Estimated by a model fitted to DFT

ML-predicted HSE06 run on MgO (Fm-3m), Cl(O)-v(Mg) pair finished: association energy (Cl(O) (q = +1) + v(Mg) (q = -1) → (Cl(O)–v(Mg)) (q = 0), positive means attraction) = 1.86 eV
ML-estimated HSE06 run on α-Al2O3 (R-3c), K on Al's site next to interstitial Mn finished: association energy (K(Al) (q = -2) + Mnᵢ (q = +2) → (K(Al)–Mnᵢ) (q = 0), positive means attraction) = 2.38 eV
ML-predicted r²SCAN run on HfO2 (Pca21), Te migration by the vacancy mechanism, polar orthorhombic, on O's site, paired with a vacancy of O, charge +2 finished: migration barrier = 2.31 eV
estimated HSE06 run on HfZrO4 (Pc), Si on Zr's site next to Te on O's site, an ordered alloy (remark: shallow levels aren't counted) finished: (+4/+2) transition level above the valence band = 1.58 eV